These calculated values have been blurred a little, so none is exact.

This section concerns an In0.0625Al0.9375As0.25Sb0.75/AlGaSb (81.25% Al) heterostructure, strained to GaSb (001), whose hole barrier from the first layer into the second in approximate HSE06 with spin–orbit coupling is about -0.03 eV.
The hole barrier from the first layer into the second obtained with approximate HSE06 with spin–orbit coupling for an Al0.875Ga0.125As0.5625P0.4375/GaAsP (31.25% P) heterostructure, strained to GaAs0.6875P0.3125 (001) is -0.5 eV.
The approximate HSE06 with spin–orbit coupling prediction for the hole barrier from the first layer into the second of Al0.5Ga0.5As0.9375Sb0.0625/In0.375Ga0.625As0.6875Sb0.3125 on InP(001) is -0.42 eV.
The value we adopt for the approximate HSE06 with spin–orbit coupling hole barrier from the first layer into the second of Si0.3125Ge0.6875/Si0.75Ge0.15625Sn0.09375 on Ge(001) is about 0.0 eV.
In this work, the hole barrier from the first layer into the second for a SiGe (93.75% Ge)/Hg0.0625Zn0.9375S0.0625Se0.9375 heterostructure, strained to Ge (110) at the approximate HSE06 with spin–orbit coupling level is about 1.24 eV.
The short answer is that the approximate dielectric-dependent hybrid with spin–orbit coupling hole barrier from the first layer into the second for a β-Al0.5In0.5GaO3/β-Al0.75In0.25GaO3 heterostructure, strained to β-Al0.75In0.25GaO3 (010) (remark: this method failed a lab check: barrier for holes) is 0.0 eV.
When an AlPSb (43.75% Sb)/MgS heterostructure, strained to GaAs (110) is treated with approximate HSE06 with spin–orbit coupling, the hole barrier from the first layer into the second is about 2.66 eV.
Q: What is the approximate HSE06 with spin–orbit coupling hole barrier from the first layer into the second for a Cd0.875Mg0.125S0.8125Se0.1875/CdS0.25Se0.6875Te0.0625 heterostructure, strained to ZnTe (001)? A: -0.52 eV.
